Estimates only: a machine-learned model predicted what each named method would give, and no value below is a calculation or measurement. Some random noise has been added.

Based on estimated HSE, the binding energy for neutral pair from neutral constituents (positive = bound) for a defect pair of the S interstitial and substitutional Na (S_{i}–Na_{Si}) in diamond cubic Si is estimated at 2.89 eV.
The estimated HSE data give the binding energy (positive if they attract) (between neutral defects) for the complex formed by a substitutional F impurity at the As site and Ni in an interstitial position in zinc-blende AlAs (F4̄3m, cubic) as about 1.6 eV.
The binding energy (positive if they attract) (between neutral defects) for a vanadium interstitial complexed with a Ni interstitial in zinc-blende GaP, according to estimated HSE, is 0.9 eV.
Estimated r²SCAN puts the work of separation for Na(110) on TaB(111) with fluorine at 1.40 monolayer coverage trapped beneath the film (remark: not checked against measurements) at 0.8 J/m².
Question: For interstitial platinum at the interface of Si(001) with an overlayer of Hf3Si2 (remark: an idealized interface), what is the interface segregation energy (lowest-energy interface site minus semiconductor bulk site) in estimated r²SCAN? Answer: about -2.3 eV.
The estimated HSE number for the binding energy (positive if they attract) (between neutral defects) of the vacancy–iron complex (Vac_S–Fe_Mo) in 2H-MoS2 (P6_3/mmc) is 2.0 eV.
In the estimated r²SCAN description of Sr(111) bonded to Al-terminated Ti2AlC(0001) with an amount of hydrogen equivalent to 2.00 ML in between (remark: not checked against measurements), the separation energy per unit area (after relaxation, impurity kept on the side that minimizes the energy) is 0.4 J/m².
What does estimated HSE give for the stepwise interstitial binding energy of one zirconium atom in an interstitial position added to a cluster of one In substituted next to a vacancy in diamond cubic silicon (Fd-3m, No. 227) (remark: all defects neutral)? 2.9 eV.
If estimated r²SCAN is used for substitutional magnesium on the Si site where WN (WC type) meets Si(110) (remark: an idealized interface), the resulting interface segregation energy (referenced to the dopant inside the semiconductor, negative if the best interface site attracts it) is about -3.73 eV.
Estimated HSE puts the pair binding energy for neutral pair from neutral constituents (> 0 is attractive) for Ru on Ge's site next to Y on Ge's site in diamond-cubic Ge (Fd-3m) at 1.92 eV.
The estimated HSE data give the binding energy (positive if they attract) (between neutral defects) for the Cᵢ–Si_Te complex in zinc telluride as about 2.89 eV.
The predicted Eb (neutral defects, energy cost of separating the pair) for Ru on Sc's site next to interstitial Pd in cubic Sc2O3 (Ia-3), using estimated HSE, is 1.3 eV.
Based on estimated r2SCAN+rVV10, the relaxed interfacial work of separation for an overlayer of Sn(100) on TiN(001) with oxygen at an areal density of 2.2 nm^-2 at the buried interface (remark: this method has passed no lab check, and failed one on pairs that react) is estimated at 1.02 J/m².
